ML estimates for possibly hypothetical materials:

Task: estimate the ML-r2SCAN result for largely disordered La on amorphous ZrO2 (remark: a learned potential made the glass).
Answer: unrelaxed W_ad 4.24 J/m2

Q: What does ML-r2SCAN give for SbW on amorphous Al2O3 (remark: a learned potential made the glass)?
A: The unrelaxed W_ad is 0.19 J/m2.

Q: What does ML-r2SCAN give for Ta3Cr on amorphous HfO2 (remark: a learned potential made the glass)?
A: The unrelaxed W_ad is 3.30 J/m2.

Q: What does ML-r2SCAN give for Zr3Mo on amorphous ZrO2, interfacial oxygen 4.5 nm⁻² (remark: a learned potential made the glass)?
A: The unrelaxed W_ad is 3.76 J/m2.

Task: estimate the ML-r2SCAN result for Os3Ir on amorphous Al2O3 with 7 O/nm² between them (remark: a learned potential made the glass).
Answer: unrelaxed W_ad 1.41 J/m2

Task: estimate the ML-r2SCAN result for crystalline Mo3ScN4 on amorphous HfO2, interfacial oxygen 7 nm⁻² (remark: a learned potential made the glass).
Answer: unrelaxed W_ad 3.78 J/m2

Q: What does ML-r2SCAN give for crystalline Au3NbC4 on amorphous Al2O3 (remark: a learned potential made the glass)?
A: The unrelaxed W_ad is 1.13 J/m2.

Task: estimate the ML-r2SCAN result for crystalline FeN on amorphous Al2O3, interfacial oxygen 2 nm⁻² (remark: a learned potential made the glass).
Answer: unrelaxed W_ad 2.12 J/m2

Task: estimate the ML-r2SCAN result for LaSn on amorphous HfO2 (remark: a learned potential made the glass).
Answer: unrelaxed W_ad 2.49 J/m2

Task: estimate the ML-r2SCAN result for AuAl3 on amorphous ZrO2 (remark: a learned potential made the glass).
Answer: unrelaxed W_ad 2.21 J/m2

Task: estimate the ML-r2SCAN result for Os3Ba on amorphous Al2O3, interfacial oxygen 7 nm⁻² (remark: a learned potential made the glass).
Answer: unrelaxed W_ad 1.81 J/m2

Q: What does ML-r2SCAN give for Zr3Al on amorphous HfO2 (remark: a learned potential made the glass)?
A: The unrelaxed W_ad is 3.33 J/m2.

Q: What does ML-r2SCAN give for CrSi3 on amorphous Al2O3 with 7 O/nm² between them (remark: a learned potential made the glass)?
A: The unrelaxed W_ad is 2.12 J/m2.

Task: estimate the ML-r2SCAN result for crystalline MoZr on amorphous ZrO2, interfacial oxygen 2 nm⁻² (remark: a learned potential made the glass).
Answer: unrelaxed W_ad 3.93 J/m2

Task: estimate the ML-r2SCAN result for crystalline V3HfC4 on amorphous ZrO2 (remark: a learned potential made the glass).
Answer: unrelaxed W_ad 1.71 J/m2

Task: estimate the ML-r2SCAN result for Hf3Ru on amorphous HfO2 (remark: a learned potential made the glass).
Answer: unrelaxed W_ad 3.66 J/m2